Surrogate-model predictions

polar orthorhombic HfO2, single H interstitial paired with one Li atom in an interstitial position at nearest-neighbour distance; surrogate HSE06; binding energy (positive if they attract) (H_i(-1) + Li_i(+1) → H_i–Li_i(0)) 0.42 eV
cubic BN, one H atom in an interstitial position in the first coordination shell of Sc at a site normally held by B; ML-predicted HSE06; energy released by the reaction Sc_B(0) + H_i(-1) → Sc_B–H_i(-1) 0.95 eV
4H-SiC, Bi on Si's site next to Br on Si's site; estimated HSE06; fixed-charge binding energy for Bi_Si(+1) + Br_Si(+1) → Bi_Si–Br_Si(+2) 0.01 eV
zinc-blende InP, nearest-neighbour pair of the Ti_In substitutional defect and a vacant In site; estimated HSE06; binding energy, neutral complex from neutral partners 0.96 eV
HfZrO4 in Pc, Ga on O's site next to interstitial F, an ordered alloy; ML-HSE06; binding energy (attraction positive) for Ga_O(+5) + F_i(-1) → Ga_O–F_i(+4) 1.81 eV
c-In2O3, interstitial Mn next to interstitial Ni; ML-estimated HSE06; fixed-charge binding energy for Mn_i(0) + Ni_i(0) → Mn_i–Ni_i(0) 0.43 eV
diamond-cubic Ge in Fd-3m, nearest-neighbor pair of a Ni_i interstitial and sulfur substituting for germanium; surrogate HSE06; stabilization energy of the pair in S_Ge(+2) + Ni_i(0) → S_Ge–Ni_i(+2) 0.1 eV
zinc-blende GaP, first-neighbour pair formed by substitutional Mg on the Ga site and Y on the Ga sublattice; ML-estimated HSE06; binding energy (Fermi level at the valence band's top) 0 eV
diamond, N interstitial beside Sb on the C site; ML-predicted HSE06; complex binding energy, Sb_C(+1) + N_i(0) → Sb_C–N_i(+1) 0.2 eV
diamond cubic Si in Fd-3m, 1NN complex of Ge occupying one Si site with Br at a site normally held by Si; surrogate HSE06; pair binding energy at total charge +3 0.09 eV
m-ZrO2, Zn_Zr-Mn_i complex; estimated HSE06; energy gain upon Zn_Zr(-2) + Mn_i(-1) → Zn_Zr–Mn_i(-3) 0.2 eV
cubic Y2O3, I on O's site next to interstitial F; ML-estimated HSE06; binding energy (positive if they attract) (between neutral defects) 4.53 eV